Neural-network predictions (not calculations):

Compound  Space group  System  Theory  Remark  Result
In<sub>2</sub>Au<sub>2</sub>Cs  C2/m  -  ML-r2SCAN  -  plasma frequency ω<sub>p</sub> 4.1 eV
amorphous Ta48Fe42Si10 oxide  -  -  ML-r2SCAN with HSE06's shift  a learned potential made the glass; this method failed a lab check  estimated Tauc band gap 4.4 eV
orthorhombic Mo<sub>2</sub>C(010)/tetragonal CuGaS<sub>2</sub>(103), fit 2  -  -  ML-r2SCAN+rVV10  this method failed a lab check  work of separation per unit area 2.6 J/m^2
Zr4PtAg  P4/mmm  -  ML-r2SCAN  -  ΔE<sub>f</sub> -0.4 eV atom⁻¹
amorphous SnAlInHfO<sub>x</sub> (Sn:Al:In:Hf = 32:28:23:17)  -  -  ML-r2SCAN+rVV10  a learned potential made the glass  Young modulus 134 GPa
IrSn on Si(001), with segregated S  -  -  ML-r2SCAN  -  interfacial energy γ 0.0 J/m^2
Mg<sub>3</sub>Cs<sub>2</sub>Te<sub>4</sub>  Fmmm  -  ML-r2SCAN+rVV10  -  m<sub>e</sub>* 0.4 mₑ
Mo<sub>4</sub>Tl<sub>6</sub>Hg<sub>3</sub>Se<sub>6</sub>S<sub>14</sub>  P-1  -  ML-HSE06  -  estimated band gap E<sub>g</sub> 1.9 eV
crystalline MoSc on amorphous HfSiO4  -  -  ML-r2SCAN  a learned potential made the glass; this method failed a lab check  metal gate effective work function 3.7 eV
Al  Fm-3m  dilute Ba solute  ML-r2SCAN  -  solution energy referenced to the solute's elemental chemical potential 3.2 eV
Ni<sub>9</sub>Mg<sub>2</sub>O<sub>13</sub>  C2/m  -  ML-r2SCAN+U  -  B<sub>0</sub> 181 GPa
ZnBa<sub>2</sub>P<sub>2</sub>  R-3m  -  ML-r2SCAN  -  isotopically pure average lattice thermal conductivity at 300 K (r2SCAN, BTE) 3.1 W m⁻¹ K⁻¹